Rough figures, taken from calculations and perturbed at random

compound, space group, case, theory, remark, result
SnO, P4/nmm, "Ge migration by the interstitial mechanism, tetragonal, charge +2", approximate r2SCAN meta-GGA, -, migration barrier (within the (0 0 1) plane) 0.61 eV
GaAs, F-43m, "Si migration by the interstitial mechanism, zinc-blende, charge 0", approximate HSE06 hybrid DFT, -, migration barrier (in all three dimensions) 1.06 eV
C54 TiSi2, #70, vacancy-assisted diffusion of substitutional Ag on Ti sites, approximate r2SCAN meta-GGA, -, migration barrier (along [0 1 1]) 4.54 eV
GeO2, P3121, "Ni migration by the interstitial mechanism, α-quartz, charge +1, unpaired electrons: 1", approximate r2SCAN meta-GGA, -, migration barrier (along [0 0 1]) 0.08 eV
fluorite-type CoSi2, #225, vacancy-assisted diffusion of substitutional Ga on Co sites, approximate r2SCAN meta-GGA, -, migration barrier (in all three dimensions) 3.49 eV
WSe2, P63/mmc, "S migration by the interstitial mechanism, bulk 2H, charge 0", approximate HSE06 hybrid DFT, -, migration barrier (within the (0 0 1) plane) 0.59 eV
fluorite-type CaF2, #225, "interstitial S (S_i) diffusion, q = +2", approximate r2SCAN meta-GGA, -, migration barrier (in all three dimensions) 1.41 eV
diamond-cubic C, #227, "interstitial N (N_i) diffusion, q = 0, unpaired electrons: 1", approximate r2SCAN meta-GGA, -, migration barrier (in all three dimensions) 2.14 eV
θ-Al2O3, #12, "interstitial Br (Br_i) diffusion, q = +1", approximate r2SCAN meta-GGA, -, migration barrier (along [0 1 0]) 0.29 eV
zinc blende ZnS, #216, "interstitial Ga (Ga_i) diffusion, q = +3", approximate HSE06 hybrid DFT, -, migration barrier (in all three dimensions) 1.7 eV
LiTaO3, R3c, "C migration by the interstitial mechanism, rhombohedral, charge +4", approximate r2SCAN meta-GGA, "In r2SCAN a form with the displaced host atom further from the guest, or the host further rearranged, lies up to 0.2 eV below the lowest compact form", migration barrier (in all three dimensions) 1.61 eV
ordered crystalline InGaZnO4, #10, "interstitial Ar (Ar_i) diffusion, q = 0", approximate HSE06 hybrid DFT, -, migration barrier (along [0 1 0]) 0.69 eV
diamond-cubic Ge, #227, "interstitial Ti (Ti_i) diffusion, q = +2, unpaired electrons: 2", approximate r2SCAN meta-GGA, -, migration barrier (in all three dimensions) 0.94 eV
La2O3, P-3m1, "Cu migration by the interstitial mechanism, hexagonal, charge +2, unpaired electrons: 1", approximate HSE06 hybrid DFT, "The lowest form's or the saddle's largest moves, in the smaller cell and then in HSE06, add up to over 0.8 Å, so HSE06's value is less sure", migration barrier (within the (0 0 1) plane) 0.25 eV
MgO, Fm-3m, "Zn migration by the interstitial mechanism, rock-salt, charge +2", approximate r2SCAN meta-GGA, -, migration barrier (in all three dimensions) 0.72 eV
fcc Rh, #225, vacancy-assisted diffusion of substitutional Cr on Rh sites, approximate r2SCAN meta-GGA, -, migration barrier (in all three dimensions) 1.29 eV